Neural-network predictions for materials that may not exist (not calculations)

Crystal & Space group & Functional & Result \\
\hline
(11-1) W₄Zn₃ surface & Cm & ML-RPBE & N adsorption energy (RPBE) -1.23 eV \\
(101) TaNbAl₂O₈ surface & P-1 & an ML model of the study of adsorption in HSE06 (starting from r2SCAN's structures) & ΔE_H* (HSE06) 0.21 eV \\
(210) InPdCd surface & Pnma & ML-DFT (r2SCAN) & energy of oxygen adsorption with the regularized-restored SCAN (r²SCAN) functional 0.88 eV \\
(011) AlVO₄ surface & Cmcm & ML-RPBE & O adsorption energy (RPBE) 3.29 eV \\